ML estimates for possibly hypothetical materials (not simulated directly):

When the (101) Pa₄Ti₃VSi₄O₂₄ surface [Cc] is calculated with ML-r2SCAN+U, the ionization potential (IP) is 4.48 eV.
When Sc3Bi2S [C2/m] is calculated with ML-hybrid DFT (HSE06), the estimated band gap is 0.00 eV.
We ran ML-r2SCAN+U on Ti3Fe6S2O21 [Cccm] and found that its average electron effective mass is 9.1 m₀.
When a CaSn₃ contact on Ge(111) is calculated with ML-r2SCAN with HSE06 band edges (remark: this method failed a lab check), the Schottky barrier height for electrons is 0.50 eV.
When Ta(110) deposited on rutile-structured ZnF₂(110) is calculated with ML-r2SCAN+rVV10 with HSE06 band edges, the Schottky barrier height for electrons is 1.39 eV.
When Sc10Se19 [P42/n] is calculated with ML-DFT (r2SCAN), the elastic shear modulus is 40.1 GPa.
We ran ML-DFT (r2SCAN) on amorphous P61Nb15B10Ti14 (remark: a learned potential made the glass) and found that its ΔE_f is -0.47 eV/atom.
We ran ML-DFT (r2SCAN) on N and Sc on each other's sites in Sc₃N₂ (scandium nitride) [P3̄m1] (charge: 0) and found that its energy required to interchange two atoms on nearby lattice sites is 10.96 eV.
When the (11-21) surface of SiMnRu4 [P-6m2] is calculated with ML-DFT (r2SCAN), the work function Φ is 4.71 eV.
When a dilute Cr solute in V [Fm-3m] is calculated with ML-DFT (r2SCAN), the ΔH_sol (elemental solute reference) is 0.01 eV.
When the Al(100)/single-layer Bi₂Se₃ junction is calculated with ML-r2SCAN+rVV10, the rigid work of separation is 0.55 J m-2.
We ran ML-hybrid DFT (HSE06) on Na5InO4 [Pmmn] and found that its total (electronic + ionic) dielectric constant is 6.7.
When KNb0.25Sb0.75O3/PbGeO3 on PbSn0.5Ti0.5O3(001) is calculated with an ML model of a dielectric-dependent hybrid + SOC (remark: this method failed a lab check), the valence band offset of KNb₀.₂₅Sb₀.₇₅O₃ with respect to PbGeO₃ is -1.17 eV.
When CsCr2OsO6 [Cmcm] (at 300 K) is calculated with ML-r2SCAN+U, the isotope-pure lattice thermal conductivity (LTC) is 8.5 W/(m·K).
We ran ML-DFT (r2SCAN) on Ta₈H₂₅C₁₂O₂₀ [R32] and found that its ε_elec from r2SCAN is 3.90.
When a ScB₁₂ contact on GaAs(110) is calculated with ML-DFT (r2SCAN), the specific interface energy γ_i is 1.65 J m-2.
We ran ML-r2SCAN+rVV10 on amorphous Si65Hf35 oxide (remark: a learned potential made the glass) and found that its ΔE_f is -3.18 eV/atom.
When Sc₄NbV₃Ge₃C₅ [P3m1] is calculated with ML-DFT (PBEsol), the elastic shear modulus is 108 GPa.
When Ca on Ag's site in Ba2CaAg6Ge3S12 [C2/c] (in the growth that favours it most) is calculated with ML-r2SCAN with HSE06 band edges (remark: further charges may be stable), the defect formation energy at mid-gap is 1.13 eV.
We ran ML-r2SCAN+rVV10 on Ba2Sr4Ge3Pt3 [C2/m] and found that its compression modulus is 38.7 GPa.
When C₁₄H₁₁N₃O₂ [P1̄] is calculated with ML-r2SCAN, quasi-harmonic to first order, the mean linear thermal expansion coefficient at 300 K from r2SCAN is 20.7 ×10⁻⁶ K⁻¹.
We ran ML-DFT (r2SCAN) on Sc32In8Ga16CuRh7 [P-4m2] and found that its elastic shear modulus is 47.0 GPa.
We ran ML-DFT (r2SCAN) on ScGe on BAs(110) and found that its specific interface energy γ_i is 0.08 J m-2.
When Mg₂(NO₃)(OH)₃ [P2₁] is calculated with ML-r2SCAN+rVV10, the estimated band gap is 3.76 eV.